Estimated by a model fitted to DFT

vanadium(110)/Ti-terminated pentatitanium trisilicide (0001) (Mn5Si3 type) / ML-r2SCAN+rVV10 (remark: this method has passed no lab check, and failed one on pairs that react) / ideal work of separation: 3.89 J/m^2
3C-Ag(111)/tetragonal barium tritelluride (001) interface / ML-r2SCAN+rVV10 (remark: this method failed a lab check: work of separation) / ideal work of separation: 0.98 J/m^2
P21/m PbTi3O7(001) on F-43m GaP(111)B / ML-r2SCAN+rVV10 / ideal work of separation: 1.22 J/m^2
GdFeO3-type SRO(010)/tetragonal copper zinc germanium selenide (001) interface / ML-r2SCAN+rVV10 (remark: this method failed a lab check: work of separation) / ideal work of separation: 1.3 J/m^2
tetragonal magnesium hydride (101)/rhombohedral Sr3P2O8(0001) interface / ML-r2SCAN+rVV10 / ideal work of separation: 0.47 J/m^2
body-centered cubic lithium(110)/orthorhombic dicalcium silicide (011) interface / ML-r2SCAN+rVV10 (remark: this method failed a lab check: work of separation) / ideal work of separation: 1.03 J/m^2
MgCu2-type YPt2(110)/body-centered cubic radium(110) interface / ML-r2SCAN+rVV10 / ideal work of separation: 2.2 J/m^2
tetragonal titanium diantimonide (101)/trigonal silicon ditelluride (0001) interface / ML-r2SCAN+rVV10 / ideal work of separation: 0.85 J/m^2
monoclinic cobalt monogermanide (100)/hexagonal dysprosium(0001) interface / ML-r2SCAN+rVV10 / ideal work of separation: 3.47 J/m^2
C15 PrPt2(100)/tetragonal Cu2HgSiTe4(001) interface / ML-r2SCAN+rVV10 (remark: this method failed a lab check: work of separation) / ideal work of separation: 2 J/m^2
Rh(001) on B2O3(01−11) (trigonal boria structure) / ML-r2SCAN+rVV10 (remark: this method failed a lab check: a work of adhesion's change between two substrates) / ideal work of separation: 0.55 J/m^2
body-centered cubic tantalum(110)/cubic gallium nitride (100) interface / ML-r2SCAN+rVV10 (remark: this method failed a lab check: work of separation) / ideal work of separation: 5.38 J/m^2
Pm-3m BaNbO3(111) on C2/c BiO2(100) / ML-r2SCAN+rVV10 (remark: this method failed a lab check: work of separation) / ideal work of separation: 5.63 J/m^2
3C-Ag(100)/tetragonal BaCu2O2(101) interface / ML-r2SCAN+rVV10 (remark: this method failed a lab check: work of separation) / ideal work of separation: 0.73 J/m^2
hexagonal titanium(10-10)/cubic germanium(100) interface / ML-r2SCAN+rVV10 (remark: this method failed a lab check: work of separation) / ideal work of separation: 3.56 J/m^2
tetragonal CuMnAs(100)/cubic TbHg(110) interface / ML-r2SCAN+rVV10 / ideal work of separation: 2.28 J/m^2
cubic Co2MnSi(110)/orthorhombic antimony selenide (101) interface / ML-r2SCAN+rVV10 (remark: this method failed a lab check: work of separation) / ideal work of separation: 1.81 J/m^2
zirconium(0001)/calcium stannate (001) (orthorhombic perovskite type) / ML-r2SCAN+rVV10 (remark: this method failed a lab check: a work of adhesion's change between two substrates) / ideal work of separation: 4.68 J/m^2
CsCl-type TiRe(100)/PbFCl-type lanthanum fluorosulfide (001) interface / ML-r2SCAN+rVV10 (remark: this method failed a lab check: work of separation) / ideal work of separation: 1.93 J/m^2
CuAu-type NbIr(101)/body-centered cubic lithium(111) interface / ML-r2SCAN+rVV10 / ideal work of separation: 2.23 J/m^2
hexagonal Pm(0001)/cubic magnesium sulfide (100) interface / ML-r2SCAN+rVV10 (remark: this method failed a lab check: work of separation) / ideal work of separation: 1.22 J/m^2
P63/mmc La(0001) on P63/mcm Nb5N6(0001) / ML-r2SCAN+rVV10 / ideal work of separation: 2.59 J/m^2
tetragonal BaNb7O9(001)/cubic scandium monoselenide (100) interface / ML-r2SCAN+rVV10 / ideal work of separation: 1.47 J/m^2
P6222 NbGe2(10-10) on Im-3m W(110) / ML-r2SCAN+rVV10 / ideal work of separation: 4.04 J/m^2